- hexagonal Gd2P3O9F3 in P6_3/m, at 300 K: ML-DFT-r2SCAN phonon thermal conductivity of the isotopically pure crystal 1.2 W/mK